warwickite-type InMgO(BO<sub>3</sub>), T/K = 300; ML-r2SCAN+U; four phonon percent of heat carrying phonons scattering 6.8
MgBe<sub>3</sub>Sn<sub>4</sub>As<sub>8</sub> (P2/c), T/K = 300; ML-r2SCAN meta-GGA; four phonon percent of heat carrying phonons scattering 8.3
BaZnSiO<sub>4</sub> (barium zinc orthosilicate) (P6<sub>3</sub>), T/K = 300; ML-r2SCAN meta-GGA; four phonon percent of heat carrying phonons scattering 17.7
BaMn<sub>2</sub>P<sub>2</sub> (I4/mmm), T/K = 300; ML-r2SCAN meta-GGA; four phonon percent of heat carrying phonons scattering 10.9
Cu<sub>2</sub>SiTeS<sub>2</sub> (Imm2), T/K = 300; ML-r2SCAN meta-GGA; four phonon percent of heat carrying phonons scattering 14.0
Mg<sub>2</sub>GeSiAs<sub>4</sub> (I-4), T/K = 300; ML-r2SCAN+rVV10; four phonon percent of heat carrying phonons scattering 9.0
BiSBr (bismuth sulfobromide) (Pnma), T/K = 300; ML-r2SCAN+rVV10; four phonon percent of heat carrying phonons scattering 13.2
Li<sub>2</sub>MnF<sub>6</sub> (lithium hexafluoromanganate(IV)) (P2<sub>1</sub>/c), T/K = 300; ML-r2SCAN+U; four phonon percent of heat carrying phonons scattering 14.8
ordered Hg<sub>0.5</sub>Zn<sub>0.5</sub>S (I-42d), T/K = 300; ML-r2SCAN+rVV10; four phonon percent of heat carrying phonons scattering 34.5
CuAlTe<sub>2</sub> (copper aluminum ditelluride) (P-42m), T/K = 300; ML-r2SCAN+rVV10; four phonon percent of heat carrying phonons scattering 16.5
Y<sub>2</sub>CO<sub>5</sub> (P2<sub>1</sub>/c), T/K = 300; ML-r2SCAN meta-GGA; four phonon percent of heat carrying phonons scattering 9.9
Sr<sub>3</sub>BeCdTe<sub>3</sub>S<sub>8</sub> (P-62m), T/K = 300; ML-r2SCAN+rVV10; four phonon percent of heat carrying phonons scattering 13.4
Si<sub>23</sub>B<sub>6</sub> (Fm-3m), T/K = 300; ML-r2SCAN meta-GGA; four phonon percent of heat carrying phonons scattering 3.75
Lu3Sn2Ge2Cl3O11 (Cm), at 300 K; ML-r2SCAN+rVV10; four phonon percent of heat carrying phonons scattering 8.6
Sr<sub>2</sub>MgAsSb (Pnma), T/K = 300; ML-r2SCAN+rVV10; four phonon percent of heat carrying phonons scattering 7.0
ordered Cd<sub>0.5</sub>Zn<sub>0.5</sub>Se (Cm), T/K = 300; ML-r2SCAN meta-GGA; four phonon percent of heat carrying phonons scattering 19.9
InGeS<sub>3</sub> (P-31m), T/K = 300; ML-r2SCAN+rVV10; four phonon percent of heat carrying phonons scattering 5.55
AgAlS<sub>2</sub> (silver aluminum sulfide) (P-4m2), T/K = 300; ML-r2SCAN+rVV10; four phonon percent of heat carrying phonons scattering 26.2
Ca<sub>3</sub>InN<sub>3</sub> (Cmcm), T/K = 300; ML-r2SCAN meta-GGA; four phonon percent of heat carrying phonons scattering 6.5
BaSn<sub>10</sub>Pb<sub>3</sub>F<sub>32</sub> (Pm-3m), T/K = 300; ML-r2SCAN meta-GGA; four phonon percent of heat carrying phonons scattering 19.9
SrCaU<sub>2</sub>O<sub>8</sub> (P2/m), T/K = 300; ML-r2SCAN meta-GGA; four phonon percent of heat carrying phonons scattering 6.4
RbPd<sub>2</sub>Se<sub>3</sub> (R-3m), T/K = 300; ML-r2SCAN+rVV10; four phonon percent of heat carrying phonons scattering 11.5
NiNbPO<sub>6</sub> (P-31c), T/K = 300; ML-r2SCAN+U; four phonon percent of heat carrying phonons scattering 6.7
Ba<sub>4</sub>SrLa<sub>7</sub>Cu<sub>7</sub>Te<sub>19</sub> (P-1), T/K = 300; ML-r2SCAN+rVV10; four phonon percent of heat carrying phonons scattering 10.9
ZnAl<sub>4</sub>S<sub>7</sub> (Pmn2<sub>1</sub>), T/K = 300; ML-r2SCAN+rVV10; four phonon percent of heat carrying phonons scattering 14.6
Sr<sub>3</sub>BiN (Pnma), T/K = 300; ML-r2SCAN+rVV10; four phonon percent of heat carrying phonons scattering 13.0
BaLaNbO<sub>5</sub> (P2<sub>1</sub>/c), T/K = 300; ML-r2SCAN meta-GGA; four phonon percent of heat carrying phonons scattering 9.7
LaEuO3 (Pna21), at 300 K; ML-r2SCAN meta-GGA; four phonon percent of heat carrying phonons scattering 11.2
NdAsO<sub>4</sub> (neodymium arsenate) (I4<sub>1</sub>/amd), T/K = 300; ML-r2SCAN meta-GGA; four phonon percent of heat carrying phonons scattering 5.9
Ba2GeSe3 (P-1), at 300 K; ML-r2SCAN+rVV10; four phonon percent of heat carrying phonons scattering 11.8
BaCu2Sn2O9 (P-1), at 300 K; ML-r2SCAN+rVV10; four phonon percent of heat carrying phonons scattering 7.8
GaS<sub>2</sub> (P1), T/K = 300; ML-r2SCAN+rVV10; four phonon percent of heat carrying phonons scattering 11.6